Estimates, from a fitted model

# ML-estimated Debye temperature θ_D [kelvin]; ML-estimated formation enthalpy [eV/atom]
Zn3Zr, 351 -0.36
MnBiRh intermetallic, 196 -0.23
Pr2Ir2S7, 307 -1.35
Cr4GeTe7, 209 -0.35
ZrNiCl$_{6}$ (zirconium nickel chloride), 216 -1.69
La$_{3}$Ni$_{1.89}$Sn$_{6.3}$Ge$_{0.7}$ (lanthanum nickel tin germanide), 252 -0.70
CuRh2Se3.77Te0.23 (space group Fd-3m), 195 -0.44
In5(SiSb)2 (space group Cmce), 175 -0.04
EuOs4Ge12, 314 -0.21
TmInPt$_{2}$ intermetallic, 210 -0.94
Ca$_{2}$Ti$_{3}$MnO$_{9}$ (calcium titanium manganese oxide), 604 -3.23
AlS (aluminum sulfide), 323 -1.22
KCaSb, 222 -0.92
BeGeSb2, 310 0.00
BaTa$_{2}$O$_{6}$ (barium tantalum oxide), 394 -3.24
Ba$_{5}$Ga$_{4}$Bi$_{5}$ intermetallic, 154 -0.76